Estimated by a model fitted to DFT

cubic InP (F-43m), nearest-neighbour configuration of substitutional F on the P site and F on the P sublattice by ML-HSE06 => E_B (neutral) 0.98 eV
o-HfO2 (Pca21), nearest-neighbor pair of a H atom at an interstitial site and Nb in place of one Hf atom by ML-HSE06 => energy gain upon Nb_Hf(+1) + H_i(+1) → Nb_Hf–H_i(+2) -0.06 eV
wurtzite GaN, N_i interstitial beside an extra, interstitial Li atom by surrogate HSE06 => binding energy of the 0 complex 1.4 eV
rutile GeO2, Ge vacancy beside substitutional La on the Ge sublattice by surrogate HSE06 => complex binding energy with E_F at the conduction band's bottom -0.36 eV
HfSiO4 (I41/amd), Zr substituting for Hf beside Be in place of one Hf atom by ML-predicted HSE06 => binding energy (positive if they attract) (Be_Hf(-2) + Zr_Hf(0) → Be_Hf–Zr_Hf(-2)) 0.15 eV
beta-Si3N4 (P63/m), complex of S replacing a N atom and a Si vacancy by surrogate HSE06 => binding energy associated with S_N(+1) + v_Si(-2) → S_N–v_Si(-1) 4.24 eV
rhombohedral LaAlO3 (R-3c), 1NN complex of one Ti atom in place of a host Al atom with one B atom in place of a host La atom by ML-HSE06 => binding energy (positive if they attract) (B_La(-1) + Ti_Al(0) → B_La–Ti_Al(-1)) 0.86 eV
wurtzite AlN, nearest-neighbour pair of the Nb-on-Al substitution and a single Al vacancy by surrogate HSE06 => association energy for Nb_Al(+2) + v_Al(-3) → Nb_Al–v_Al(-1) 3.8 eV
zinc-blende ZnSe, extra, interstitial H atom paired with an extra, interstitial N atom by ML-estimated HSE06 => binding energy of the complex formed via H_i(+1) + N_i(0) → H_i–N_i(+1) 0.84 eV
cubic BN, first-neighbour pair formed by an extra Mn atom between lattice sites and Br occupying one N site by ML-estimated HSE06 => E_B (neutral) 1.35 eV
4H-SiC, nearest-neighbor pair of Te substituting for C and Be in place of one Si atom by ML-HSE06 => binding energy (positive if they attract) (between neutral defects) 6.81 eV
α-Al2O3, complex of gallium at an aluminum site and substitutional strontium on the aluminum sublattice by surrogate HSE06 => binding energy of the pair in charge state -1 0.06 eV
silicon, complex of a Cr_i interstitial and a Mn_i interstitial by ML-predicted HSE06 => binding energy of the +2 complex 0.35 eV
monoclinic ZrO2 (P21/c), complex of a F_i interstitial and a Fe_i interstitial by ML-HSE06 => stabilization energy of the pair in F_i(-1) + Fe_i(+3) → F_i–Fe_i(+2) 1 eV
cubic BAs (F-43m), F_i-Li_i pair by ML-predicted HSE06 => binding energy for all-neutral constituents 2.77 eV
zinc-blende GaP, Ni_Ga-Sr_Ga complex by ML-estimated HSE06 => binding energy (positive if they attract) (Ni_Ga(-1) + Sr_Ga(-1) → Ni_Ga–Sr_Ga(-2)) -0.17 eV
MgO (Fm-3m), Ga_Mg-Zr_Mg pair by ML-predicted HSE06 => binding energy of the complex formed via Ga_Mg(+1) + Zr_Mg(0) → Ga_Mg–Zr_Mg(+1) 0.57 eV
sphalerite-type CdTe, O interstitial next to the Ga-on-Cd substitution by ML-estimated HSE06 => charge-neutral pair binding energy 0.2 eV
sphalerite ZnTe, interstitial Cr next to interstitial Cr by ML-predicted HSE06 => charge-conserving binding energy for Cr_i(+1) + Cr_i(+1) → Cr_i–Cr_i(+2) 0.18 eV
HfZrO4 (Pc), interstitial N atom and substitutional In on the Hf site side by side, an ordered alloy by estimated HSE06 => pair binding energy (In_Hf(-1) + N_i(-1) + 2 e⁻ → In_Hf–N_i(-4)) 0.05 eV
hexagonal La2O3, C_La-Sr_La pair by ML-HSE06 => binding energy for all-neutral constituents 4.68 eV
α-quartz SiO2, complex of a single O atom replacing Si and one O atom in an interstitial position at nearest-neighbour separation by estimated HSE06 => binding energy for O_Si(0) + O_i(-2) → O_Si–O_i(-2) 2.95 eV
zinc-blende AsGa, pair made of a Ga-on-As antisite defect and the vanadium interstitial by ML-hybrid DFT (HSE06) => E_b for Fermi energy at the conduction band edge (positive if bound) 1.1 eV
rutile SnO2, Ca substituting for Sn adjacent to Ta substituting for Sn by surrogate HSE06 => equilibrium binding energy at mid-gap 1.3 eV
zircon-type ZrSiO4, Co at an interstitial site as a nearest neighbour of Y on the Zr sublattice by ML-estimated HSE06 => binding energy at E_F = the valence band's top 1.13 eV
InGaZnO4 (P2/m), nearest-neighbour pair of Te at a site normally held by O and Si on the Ga sublattice, an ordered alloy by surrogate HSE06 => binding energy with the Fermi level at the valence band's top -1.38 eV
cubic diamond (C), Ag_C-Fe_i pair by ML-estimated HSE06 => binding energy, neutral complex from neutral partners 5.91 eV
zinc-blende SiGe (F-43m), complex of S occupying one Si site and a vacant Si site at nearest-neighbour separation, an ordered alloy by ML-predicted HSE06 => defect-pair binding energy for S_Si(+2) + v_Si(-1) → S_Si–v_Si(+1) 1.05 eV
wurtzite ZnO (P63mc), 1NN complex of an interstitial N atom with one H atom in an interstitial position by ML-estimated HSE06 => fixed-charge binding energy (q = +1) 0.74 eV
sinoite (Si2N2O), nearest-neighbour pair of C on the O sublattice and a single Ag atom replacing Si by ML-predicted HSE06 => association energy for Ag_Si(-2) + C_O(-1) → Ag_Si–C_O(-3) -0.22 eV
tetragonal SrTiO3 (I4/mcm), Ga substituting for O paired with substitutional Li on the Ti sublattice by surrogate HSE06 => binding energy (positive if they attract) (Ga_O(0) + Li_Ti(-3) → Ga_O–Li_Ti(-3)) 0.46 eV
cubic In2O3, C on In's site next to N on O's site by ML-HSE06 => complex binding energy, C_In(+1) + N_O(+4) → C_In–N_O(+5) 1.36 eV